| formula | space group | method | highest Γ-point LO phonon wavenumber [cm-1] |
|---|---|---|---|
| CsRbSiSbTe6 | P-1, no. 2 | ML-r²SCAN | 371 |